VGdO4 in No. 15, neutral oxygen vacancy, O-rich / ML-r²SCAN / defect formation energy: 4.89 eV
PrAgSiSe4 in No. 4, neutral selenium vacancy, Se-rich / ML-r²SCAN / defect formation energy: 2.14 eV
Ga2Ag3La in No. 191, neutral lanthanum vacancy, La-rich / ML-r²SCAN / defect formation energy: 2.95 eV
TiN in No. 194, neutral nitrogen vacancy, N-rich / ML-r²SCAN / defect formation energy: 3.75 eV
Ni9Mg2Sr in No. 166, neutral magnesium vacancy, Mg-rich / ML-r²SCAN / defect formation energy: 2.43 eV
B3H5NO2MnZn in No. 19, neutral boron vacancy, B-rich / ML-r2SCAN+rVV10 / defect formation energy: 0.86 eV
InSc3Te6 in No. 146, neutral tellurium vacancy, Te-rich / ML-HSE / defect formation energy: 2.00 eV
Ir4Cu3CaO12 in No. 204, neutral copper vacancy, Cu-rich / ML-r²SCAN / defect formation energy: 1.56 eV
IrCuSc3 in No. 74, neutral iridium vacancy, Ir-rich / ML-r²SCAN / defect formation energy: 3.44 eV
SnZrSe4 in No. 10, neutral selenium vacancy, Se-rich / ML-r²SCAN / defect formation energy: 1.04 eV
MnFe3O5 in Cmcm, neutral O vacancy, O-rich / ML-r2SCAN+U / defect formation energy: 4.14 eV
HfReSi in P-62m, neutral Re vacancy, Re-rich / ML-r²SCAN / defect formation energy: 2.85 eV
InK3Se3 in No. 12, neutral indium vacancy, In-rich / ML-r2SCAN+rVV10 / defect formation energy: 3.60 eV
Sn2Mg3AgAs4 in P-3m1, neutral Sn vacancy, Sn-rich / ML-r²SCAN / defect formation energy: 0.99 eV
Ga2CoTa6 in No. 189, neutral cobalt vacancy, Co-rich / ML-r²SCAN / defect formation energy: 2.48 eV
MoSnTiO7 in No. 11, neutral oxygen vacancy, O-rich / ML-HSE / defect formation energy: 2.94 eV
Ag2Ga2SeS3 in C2, neutral S vacancy, S-rich / ML-r²SCAN / defect formation energy: 2.41 eV
SrInAs in Pnma, neutral In vacancy, In-rich / ML-r²SCAN / defect formation energy: 0.61 eV
SnMgLa in No. 194, neutral magnesium vacancy, Mg-rich / ML-r²SCAN / defect formation energy: 0.66 eV
La7PN5 in Cmcm, neutral N vacancy, N-rich / ML-r²SCAN / defect formation energy: 3.43 eV
MgSe in No. 216, neutral magnesium vacancy, Mg-rich / ML-r2SCAN+rVV10 / defect formation energy: 5.89 eV
AgSb in No. 62, neutral antimony vacancy, Sb-rich / ML-r²SCAN / defect formation energy: 0.64 eV
ScCoAs2O8 in No. 12, neutral arsenic vacancy, As-rich / ML-r2SCAN+U / defect formation energy: 8.24 eV
Au3Hg3NiNa2 in No. 2, neutral sodium vacancy, Na-rich / ML-r²SCAN / defect formation energy: 1.36 eV
Ni9Te8 in No. 187, neutral tellurium vacancy, Te-rich / ML-r2SCAN+rVV10 / defect formation energy: 1.82 eV
ZrSc7La8O24 in No. 2, neutral oxygen vacancy, O-rich / ML-r²SCAN / defect formation energy: 6.62 eV
Ag2SrSe2 in No. 141, neutral silver vacancy, Ag-rich / ML-r²SCAN / defect formation energy: 1.07 eV
InNbFe2 in No. 123, neutral indium vacancy, In-rich / ML-r²SCAN / defect formation energy: 2.04 eV
Be9Zn3PoSe11 in No. 156, neutral selenium vacancy, Se-rich / ML-r²SCAN / defect formation energy: 3.76 eV
Mn2SrAsN in No. 63, neutral strontium vacancy, Sr-rich / ML-r²SCAN / defect formation energy: 3.59 eV
VP2O7 in No. 4, neutral vanadium vacancy, V-rich / ML-r2SCAN+U / defect formation energy: 12.60 eV
ordered Ba1.75Ca0.25MnGaO6 in No. 160, neutral oxygen vacancy, O-rich / ML-r²SCAN / defect formation energy: 0.10 eV